# Machine-learning estimates for known or invented materials (not simulated directly)

Calculations on orthorhombic ThS2 (001) deposited on trigonal HfSe2 (0001) with ML-r2SCAN+rVV10 with HSE06 band edges yield a VBO (ThS2 − HfSe2) of 0.51 eV. Calculations on the (11-22) BaSiTeO6 surface [P312] (from the bulk band edges) with ML-r2SCAN yield an E_vac − E_VBM of 7.23 eV. With ML-r2SCAN+rVV10, we obtain for Tl2PuO2I4 [C2/m] an average electron effective mass of 9.4 m₀. Calculations on a Mg-on-U antisite defect in UMgBa2O6 [P21/c] (in the growth that favours it most) with ML-r2SCAN with HSE06 band edges (remark: further charges may be stable) yield a ΔHf (EF = E_VBM + Eg/2) of 3.97 eV. Calculations on a-TiO2-Nb2O5-Ta2O5 (molar ratio 91.3:4.9:3.8) with ML-r2SCAN+rVV10 (remark: a learned potential made the glass) yield an energy of formation ΔEf of -3.24 eV/atom. Calculations on a dilute Sn solute in C [P63/mmc] with ML-r2SCAN+rVV10 yield a solution energy relative to the elemental solute of 7.28 eV. With ML-HSE06, we obtain for As on Zn's site in BaZn2As2 [P-3m1] (remark: further charges may be stable) an E(+/0) - E_VBM of 0.57 eV. With ML-r2SCAN, we obtain for Na2LiAlH6 [Fm-3m] a shear elastic modulus of 31.8 GPa. Calculations on Al2In5Zn2Gd [I-4m2] with ML-r2SCAN yield a predicted energy band gap of 0.00 eV. Calculations on PtZn on Si(110), with segregated Ga with ML-r2SCAN yield an interface energy E_int of 0.24 J/m^2. Calculations on a-Hf0.77Al0.23O1.47N0.28 with ML-r2SCAN+rVV10 (remark: a learned potential made the glass) yield a gravimetric density of 8.59 g/cc. Calculations on Tb5SiSe5 [C2/m] with ML-r2SCAN+rVV10 yield a Drude plasma frequency of 2.84 eV. With ML-r2SCAN+rVV10, we obtain for MgHg2ZnS4 [I-42m] an average electron effective mass of 0.162 m₀. With ML-HSE06, we obtain for Ga2Mo11Ba6O26 [P-3m1] a predicted energy band gap of 2.11 eV. With ML-r2SCAN, we obtain for a neutral vacancy on the Te sublattice in W2Te3 [C2/m] (Te-rich) a formation energy E_f of 2.16 eV. Calculations on a vacancy on the O sublattice in ScLa2BO6 [P21/c] with ML-HSE06 (remark: further charges may be stable) yield an E(+/0) - E_VBM of 4.26 eV. With ML-HSE06, we obtain for the (100) strontium dialuminate surface [Pmn21] (from the bulk band edges) an E_vac − E_VBM of 7.28 eV. With an ML model of a learned potential, we obtain for a-Si0.93Ti0.07O1.29N0.48 a specific mass of 2.54 g/cc. Calculations on a-Ga42Se34Te24 with ML-r2SCAN+rVV10 (remark: a learned potential made the glass) yield a gravimetric density of 5.05 g/cc. Calculations on IrRbFr2F6 [Fm-3m] with ML-r2SCAN yield a heat of formation of -2.51 eV/atom. Calculations on SnInNaP2 [R3m] with ML-r2SCAN+rVV10 yield a hole effective mass mh* of 0.43 m₀. Calculations on the (111) InCu7 surface [Fm-3m] with ML-r2SCAN yield an E_ads of CO (r2SCAN) of -0.88 eV. Calculations on β-Al0.75Ga1.25O3/β-AlGaO3 on β-Al1.5In0.5O3(001) with an ML model of a dielectric-dependent hybrid with spin–orbit coupling (remark: this method failed a lab check) yield a VBO (β-Al0.75Ga1.25O3 − β-AlGaO3) of 0.06 eV. With ML-r2SCAN with HSE06's shift, we obtain for amorphous Ti53Zr21Hf17Nb9 oxide (remark: a learned potential made the glass; this method failed a lab check) a predicted optical band gap (Tauc) of 4.16 eV.